Estimates for ideal, clean interfaces

TiAl(101)/NdOCl(001) stack
functional: ML-estimated r2SCAN+rVV10
remark: this method failed a lab check: work of separation
work of separation: 0.51 J/m²

Zr$_{2}$Si(001)/InBi(001) stack
functional: ML-estimated r2SCAN+rVV10
work of separation: 2.41 J/m²

LiTa$_{3}$O$_{8}$(110)/Ba$_{5}$Nb$_{4}$O$_{15}$(0001) stack
functional: ML-estimated r2SCAN+rVV10
work of separation: 0.49 J/m²

hexagonal La(0001)/Ir$_{2}$P(110) stack
functional: ML-estimated r2SCAN+rVV10
work of separation: 3.75 J/m²

ilmenite-type CaSnO$_{3}$(10$\bar{1}$4)/CaP(10$\bar{1}$0) stack
functional: ML-estimated r2SCAN+rVV10
work of separation: 1.29 J/m²

NbAs$_{2}$(001)/SrZrN$_{2}$(10$\bar{1}$4) stack
functional: ML-estimated r2SCAN+rVV10
remark: this method failed a lab check: work of separation
work of separation: 1.57 J/m²

R-3m PdCoO2(0001) on Pmn21 Cu3PSe4(010)
functional: ML-estimated r2SCAN+rVV10
remark: this method failed a lab check: work of separation
work of separation: 2.5 J/m²

P-31m Ta2N(0001) on P6/mmm SrPd5(11-21)
functional: ML-estimated r2SCAN+rVV10
work of separation: 4.53 J/m²

TiRe(111)/NaLuS$_{2}$(10$\bar{1}$4) stack
functional: ML-estimated r2SCAN+rVV10
remark: this method failed a lab check: work of separation
work of separation: 1.65 J/m²

Ag(001) in contact with caesium chloride-type RuSi(110)
functional: ML-estimated r2SCAN+rVV10
remark: this method has passed no lab check, and failed one on pairs that react
work of separation: 2.33 J/m²

CoSi$_{2}$(111)/V$_{3}$Si(111) stack
functional: ML-estimated r2SCAN+rVV10
work of separation: 5.05 J/m²

cubic SrZrO$_{3}$(110)/Ge(110) stack
functional: ML-estimated r2SCAN+rVV10
work of separation: 1.31 J/m²